crystal, symmetry, system, theory, remark, result
intermetallic Ta2Co2In, P4/mbm, (001) surface plane, ML-r²SCAN, -, work function 4.19 eV
ruthenium (Ru), P63/mmc, dilute Au impurity, ML-r²SCAN, -, heat of solution from its element 1.45 eV
intermetallic Ta5Ni6Sn6, Cm, -, ML-r²SCAN, -, bulk modulus 152 GPa
distrontium germanide (Sr2Ge), Pnma, V_Sr center, ML-HSE06, further charges may be stable, transition level above valence band (0/-1) 0.02 eV
strontium selenide (100) on a chromium monoboride (021) substrate, -, -, ML-r2SCAN+rVV10, this method failed a lab check, work of separation 1.36 J/m²
cobalt iron oxide Co3Fe3O8, R-3m, -, ML-HSE06, -, predicted band gap 1.30 eV
Ru5B3, I4/mcm, -, ML-r²SCAN, -, mean linear thermal expansion at 300 K 6.8 ppm/K
TiS2, R-3m, F on S's site, ML-HSE06, further charges may be stable, transition level above valence band (+1/0) 0.62 eV
CuC2N3, Cmcm, Cr on Cu's site, ML-HSE06, further charges may be stable, transition level above valence band (+1/0) 1.69 eV
barium tellurite (BaTeO3), R3c, -, ML-r²SCAN, -, hole mass 1.10 m_e
Cu6GaAl, P21/m, -, ML-r²SCAN, -, formation energy -0.13 eV/atom
Pd12Sn3Si, P4/mmm, -, ML-r²SCAN, -, formation energy -0.48 eV/atom
iron chromium vanadium oxide Fe2CrV3O12, P212121, -, ML-HSE06, -, predicted band gap 3.05 eV
Zr63C37 metallic glass (density 2.342 g/cm³), -, -, ML-r²SCAN, a learned potential made the glass, static dielectric constant 17.3
SbS2, Aea2, -, ML-r2SCAN+rVV10, -, predicted band gap 1.25 eV
K3AsSe3, P213, (100) surface plane, ML-r²SCAN, -, ionization energy 4.14 eV